Crystal & Space group & System & Theory & Remark & Result \\
\hline
Ir3Tl on amorphous ZrO2 & - & - & ML-r²SCAN & a learned potential made the glass & unrelaxed work of separation 0.6 J/m² \\
Hf$_{0.6}$P$_{0.4}$O$_{1.6}$N$_{0.4}$/GaN stack & - & - & ML-r2SCAN with hybrid band edges & a learned potential made the glass; this method failed a lab check & electron barrier 2.5 eV \\
Ca$_{8}$P$_{5}$Br & P1 & - & ML-r2SCAN+rVV10 & - & electron effective mass 1.1 m_e \\
W(110) on TiSi2(111) (C54 structure) & - & - & ML-r2SCAN+rVV10 & this method failed a lab check & work of separation 4.3 J/m² \\
Ti7Ni3N4 & R-3m & - & ML-r²SCAN & - & bulk modulus 211 GPa \\
film of Au$_{3}$Cu on GaN(0001) & - & - & ML-r2SCAN with HSE06 band edges & this method failed a lab check & electron barrier 0.9 eV \\
Hf$_{25.3}$W$_{9.4}$O$_{38.5}$N$_{26.8}$ glass & - & - & ML-r2SCAN+rVV10 & a learned potential made the glass & density 9.2 g/cm³ \\
GaAs$_{0.75}$Sb$_{0.25}$/In$_{0.1875}$Al$_{0.8125}$As$_{0.4375}$Sb$_{0.5625}$ interface on GaAs(001) & - & - & ML-HSE06+SOC & this method failed a lab check & hole barrier from the first layer into the second -0.1 eV \\
C22H13IO2 & P-1 & (01-1) surface, from the bulk band edges & ML-r2SCAN+rVV10 & - & ionization potential 5.3 eV \\
Cs$_{3}$ClF$_{6}$ & Immm & - & ML-HSE & - & estimated band gap 4.8 eV \\
La$_{3}$HgScS$_{7}$ & P6$_{3}$ & - & an ML model of a calculation of effective masses (r2SCAN on HSE06's structure, without spin-orbit coupling) & - & mean hole mass 1.4 mₑ \\
Sr$_{5}$Ge$_{4}$Se$_{14}$ & P1 & (100) surface & ML-r2SCAN+rVV10 & - & surface energy 0.4 J/m2 \\
R-3m PdCoO2(01-12) on Fd-3m MgAl2O4(100) & - & - & ML-r2SCAN+rVV10 with HSE06 band edges & this method failed a lab check & electron barrier 3.7 eV \\
CaCo(SeO4)2 & I-4m2 & - & ML-r2SCAN+U & - & formation energy -1.4 eV/atom \\
Sr3Al7Ga7Cu18 & Imma & - & ML-r²SCAN & - & formation energy -0.2 eV/atom \\
LiMnBO3 & P-6 & - & ML-r²SCAN & - & mean linear thermal expansion at 300 K 9 ppm/K \\